Machine-learning estimates, not calculations

* Ge, Fe hopping between interstitial positions, charge state +2: estimated r²SCAN migration barrier 0.44 eV
* sinoite (N<sub>2</sub>OSi<sub>2</sub>), substitutional Ag on the Si site adjacent to a F interstitial defect: ML-estimated HSE06 (remark: shallow levels aren't counted) acceptor ionization energy (−1/0) 1.32 eV
* zinc-blende InP in F-43m, interstitial F next to interstitial H: ML-HSE06 binding energy of the complex (isolated defects minus complex) for n-type limit, E<sub>F</sub> = E<sub>c</sub> 0.87 eV
* HfZrO4 in Pc, Mg on Zr's site next to Mn on Hf's site, an ordered alloy: ML-predicted HSE06 binding energy of the complex (isolated defects minus complex) for Mg<sub>Zr</sub><sup>-2</sup> + Mn<sub>Hf</sub><sup>-1</sup> → (Mg<sub>Zr</sub>-Mn<sub>Hf</sub>)<sup>-3</sup> -0.11 eV
* β-N<sub>4</sub>Si<sub>3</sub>, substitutional C on the Si site adjacent to substitutional Fe on the Si site: ML-predicted HSE06 (remark: shallow levels aren't counted) ε(−4/−2) − E<sub>v</sub> 4.95 eV
* m-O<sub>2</sub>Zr, substitutional C on the O site adjacent to the Zr vacancy: estimated HSE06 binding energy of the complex (isolated defects minus complex) for neutral pair from neutral constituents 9.08 eV
* 3C-CSi, Mg–vacancy pair moving on the C sublattice, charge state -4: ML-predicted r²SCAN migration barrier 4.76 eV
* zinc-blende GaAs in F-43m, interstitial As next to interstitial K: estimated HSE06 (remark: shallow levels aren't counted) ε(0/+1) − E<sub>v</sub> 0.49 eV